# Approximate values from a learned model

We ran ML-DFT-HSE06 on La2CuPtO6 (P21/m) and found that its predicted band gap is 2.19 eV.